Surrogate-model predictions

Cmcm Pd3Te2(010) on Fm-3m RbF(100) | ML-predicted r²SCAN+rVV10 (remark: this method failed a lab check: work of separation) | interface separation energy: 0.5 J/m2
AgMg(110)/α-cristobalite-type SiO2(111) | ML-predicted r²SCAN+rVV10 (remark: this method failed a lab check: a work of adhesion's change between two substrates) | work of interfacial separation per unit area: 0.9 J/m2
tetragonal Ta5Ge3(101) covered by L12 ThRh3(111) | ML-predicted r²SCAN+rVV10 | interface separation energy: 4.3 J/m2
R-3m CdCN2(01-12) on Fm-3m NdN(100) | ML-predicted r²SCAN+rVV10 | interface separation energy: 1.1 J/m2
cubic BaZrO3(100) covered by cubic HoTl(100) | ML-predicted r²SCAN+rVV10 (remark: this method failed a lab check: work of separation) | interface separation energy: 2.3 J/m2
Fm-3m LaH2(110) on P63/mcm Hf5Ge3(10-10) | ML-predicted r²SCAN+rVV10 | interface separation energy: 2 J/m2
α-V3S(110) covered by fcc Ag(110) | ML-predicted r²SCAN+rVV10 | interface separation energy: 2.1 J/m2
L21 Co2MnAl(111) covered by cubic Fe(110) | ML-predicted r²SCAN+rVV10 | interface separation energy: 5 J/m2
R-3m CuFeO2(01-12) on I41/amd Mg2NF(001) | ML-predicted r²SCAN+rVV10 | interface separation energy: 1.5 J/m2
R-3 CrI3(0001) on P-3m1 CaZn2As2(0001) | ML-predicted r²SCAN+rVV10 | interface separation energy: 0.4 J/m2
Im-3 CoSb3(110) on R-3m RbYS2(10-14) | ML-predicted r²SCAN+rVV10 | interface separation energy: 0.7 J/m2
tetragonal AgTaF6(001) covered by hexagonal Co(0001) | ML-predicted r²SCAN+rVV10 (remark: this method failed a lab check: work of separation) | interface separation energy: 0.8 J/m2
Fm-3m NiSi2(111) on Cmc21 Rb2Se3(110) | ML-predicted r²SCAN+rVV10 (remark: this method failed a lab check: work of separation) | interface separation energy: 0.6 J/m2
tetragonal CuAl2(101) covered by trigonal Ag2F(10-10) | ML-predicted r²SCAN+rVV10 | interface separation energy: 2.3 J/m2
orthorhombic CaAg(001) covered by tetragonal TiAl(101) | ML-predicted r²SCAN+rVV10 | interface separation energy: 1.9 J/m2
orthorhombic Ti3B4(001) covered by orthorhombic FeAl3Si2(100) | ML-predicted r²SCAN+rVV10 | interface separation energy: 3.3 J/m2
cubic Rb2Te(111) covered by bcc W(110) | ML-predicted r²SCAN+rVV10 (remark: this method failed a lab check: work of separation) | interface separation energy: 0.8 J/m2
K(110)/Mo2N(101) | ML-predicted r²SCAN+rVV10 (remark: this method has passed no lab check, and failed one on pairs that react) | work of interfacial separation per unit area: 1.4 J/m2
cubic LaRu2(100) covered by β-W(100) | ML-predicted r²SCAN+rVV10 | interface separation energy: 4.6 J/m2
tetragonal Pb2ZrTiO6(110) [perovskite (100)] covered by cubic AlAs(110) | ML-predicted r²SCAN+rVV10 | interface separation energy: 1.2 J/m2
orthorhombic SrHfO3(010) covered by CsCl-type NdHg(100) | ML-predicted r²SCAN+rVV10 (remark: this method failed a lab check: work of separation) | interface separation energy: 1.6 J/m2
cubic MgSe2(100) covered by cubic LaRu2(111) | ML-predicted r²SCAN+rVV10 (remark: this method failed a lab check: work of separation) | interface separation energy: 2.8 J/m2
PbFCl-type NdSF(001) covered by rhombohedral Sb(0001) | ML-predicted r²SCAN+rVV10 (remark: this method failed a lab check: work of separation) | interface separation energy: 0.3 J/m2
Imma BaAg2(011) on P6/mmm YCo5(11-21) | ML-predicted r²SCAN+rVV10 | interface separation energy: 2 J/m2